According to ML-r²SCAN shifted to the HSE06 gap, Sr3SO6 (P21/c) has a predicted onset above band gap of 0.667 eV. According to ML-r²SCAN+rVV10 shifted to the HSE06 gap, C44H32O2P2 (C2) has a predicted onset above band gap of 0.045 eV. At the ML-r²SCAN shifted to the HSE06 gap level, Li2TaScN4 (No. 119) shows a predicted onset above band gap of 0.702 eV. At the ML-r²SCAN shifted to the HSE06 gap level, Ca2TiSn2Te8 (P63/m) shows a predicted onset above band gap of 0.148 eV.